Learned estimates of DFT results for real and hypothetical materials (not first-principles results)

| Compound | Symmetry | Method | Result |
|---|---|---|---|
| triclinic Ca2CeCr2As2O12 | No. 1 | ML-r2SCAN meta-GGA | effective mass of electrons 16.1 m0 |
| tetragonal ZrTaSi2SbSe | No. 129 | ML-r2SCAN meta-GGA | predicted VBM–CBM gap 0.00 eV |